Estimates, from a fitted model

ML-estimated C44 [GPa]
YMg₂Ga₂P | 50
MnCuO₃ | 53
NaCaF₃ | 27
PbNi₀.₃Nb₀.₇O₃ | 55
Zr₄NbAu₃ | 53
ErSi₁.₆₂Ge₀.₀₅ | 64
Cs2FeAgI6 | 6.7
Li₆CuCl₈ | 16
Co₀.₃Pt₁.₇ | 100
Li₂RhF₅ | 39
Cd0.2SPb0.8 | 23
Ti₁.₀₆Al₀.₉₄ | 110
Rh₃Si [P6₃/mmc, #194] | 90
KCaF₃ | 21
Al₀.₉₉Zn₀.₀₁PO₃ | 22
PtP₃ | 90
Fe₀.₇₇Co₀.₂₃ | 120
Nb₀.₈₂Mo₀.₁₈ | 30
CaI₅NiRb | 5.4
B₂IrO₅ | 110
In₀.₈₄Hg₀.₁₆ | 6.1
Li₁.₈₈₄Fe₀.₀₀₅₈Ni₀.₀₃₂₆O | 56
Gd3TaTc | 21
CsSF₇ | 2.8